Predictions of a model fitted to DFT for known or invented materials (not first-principles results).

Q: What does ML-r2SCAN+rVV10 give for the SnInSe3 (0001) surface in P-31m (from the bulk band edges)?
A: The ionisation energy is 5.87 eV.

Q: What does ML-r2SCAN+rVV10 with HSE06 band edges give for a ZrTe2 contact to 1L h-BN (remark: this method failed a lab check)?
A: The Ec − EF at the interface is 3.85 eV.

Q: What does ML-DFT (LDA) give for the W7Co9ScY (10-13) surface in P-3m1?
A: The work function Φ is 4.39 eV.

Q: What does ML-r2SCAN and r2SCAN+rVV10 give for CsBaBi in P21?
A: The ε∞ is 7.08.

Q: What does ML-DFT (r2SCAN) give for Mo9Fe11V16Zr12Y in R3?
A: The formation energy per atom is -0.05 eV/atom.

Task: estimate the ML-r2SCAN and HSE06 result for Ti6Cr2O15 in P-1.
Answer: total (electronic + ionic) dielectric constant 35.0

Task: estimate the ML-r2SCAN with HSE06 band edges result for the ZrCr2–In2AsP(110) interface (remark: this method failed a lab check).
Answer: Ec − EF at the interface -0.08 eV

Task: estimate the ML-DFT (r2SCAN) result for a pair of Pd_P and P_Pd antisite defects in Pd4P in Pm (charge: 0).
Answer: energy required to interchange two atoms on nearby lattice sites 2.43 eV

Task: estimate the ML model of the study of a defect (r2SCAN, against HSE06's band edges) result for substitutional Zn on the Sc site (Zn_Sc) in scandium sesquiselenide in Fddd (remark: further charges may be stable).
Answer: mid-gap defect formation energy in the most favourable chemical-potential limit 0.87 eV

Task: estimate the ML-HSE06 + spin-orbit coupling result for the InP/Ge interface, pseudomorphic on InP(001) (remark: this method failed a lab check).
Answer: CBO (Ge relative to InP) -0.20 eV

Task: estimate the ML-DFT (r2SCAN) result for HfAuZn in P-62m.
Answer: G-modulus 60 GPa

Task: estimate the ML-r2SCAN+rVV10 result for P-3m1 MgO2H2(0001) on P42/mnm TiO2(101) (remark: this method failed a lab check).
Answer: work of interfacial separation 0.39 J m⁻²

Task: estimate the ML-r2SCAN+rVV10 result for PuGd2Cs2Te6 in C2/m.
Answer: formation energy per atom -1.50 eV/atom

Task: estimate the ML-r2SCAN+rVV10 with HSE06 band edges result for Co(0001) in contact with zircon-type HfSiO4(100).
Answer: Ec − EF at the interface 2.77 eV

Q: What does ML-r2SCAN, quasi-harmonic to first order give for InNi2Sc in Fm-3m?
A: The r²SCAN orientation-averaged coefficient of linear thermal expansion at 300 K is 14.0 ×10⁻⁶ K⁻¹.

Task: estimate the ML-r2SCAN+rVV10 result for GeMoSe5 in Pc.
Answer: bulk modulus 26.1 GPa